A fitted model's guesses for materials that may not exist (not first-principles results):

With ML-LDA, we obtain for Ca2Y6GaPt7 (C2/m) a shear modulus of 31.7 GPa.
With ML-r2SCAN+rVV10, we obtain for MgSe (F-43m) a hole mass of 1.30 m_e.
With ML-PBEsol with spin–orbit coupling, we obtain for Sc2GaC (P6_3/mmc) a phonon-limited resistivity at 300 K of 44.5 μΩ cm.
Calculations on Hf(0001) on LiTaO3(11−20) (lithium niobate structure) with ML-r2SCAN+rVV10 with HSE06 band edges yield an electron barrier of 0.85 eV.
With ML-r2SCAN, we obtain for Cu2GeSnS2 (Imm2) a mean lattice thermal conductivity with one isotope of each element at 300 K by the Boltzmann equation in r2SCAN of 4.2 W/(m K).
With ML-PBEsol, we obtain for Ca10MgUN2 (C2/m) a phonon-limited resistivity at 300 K of 53 μΩ cm.
Calculations on a neutral Se vacancy defect in Bi2In4Se9 (P2_1/m) (selenium chemical potential at its upper limit) with ML-HSE06+D3 yield a formation energy of 1.75 eV.
Calculations on ZrGa2 on Ge(111) with ML-r2SCAN with HSE06 band edges (remark: this method failed a lab check) yield an electron barrier of 0.45 eV.